These calculated values have been blurred a little, so none is exact

At the approximate HSE06 level, a complex of beryllium on the gallium site and manganese in place of one gallium atom in wurtzite GaN shows a binding energy with the Fermi level at mid-gap of 0.16 eV.

At the approximate HSE06 level, Be on C's site next to Si on C's site in C in Fd-3m shows a charge-conserving binding energy for Be_C(0) + Si_C(0) → Be_C–Si_C(0) of 2.62 eV.

According to approximate HSE06, the Si_B-V_N complex in h-BN in P63/mmc has a binding energy for Si_B(+1) + v_N(0) → Si_B–v_N(+1) of 2.53 eV.

At the approximate HSE06 level, Nb on Hf's site next to Sn on Hf's site in monoclinic HfO2 shows a binding energy (positive if they attract) (Fermi level at the conduction band's bottom) of -0.58 eV.

At the approximate HSE06 level, substitutional Hf on the Zr sublattice next to Si in place of one Zr atom in monoclinic ZrO2 in P21/c shows an association energy for Hf_Zr(0) + Si_Zr(+1) → Hf_Zr–Si_Zr(+1) of 0.26 eV.

According to approximate HSE06, the Fe interstitial adjacent to Sn substituting for Si in c-Si has a neutral-state association energy of -0.01 eV.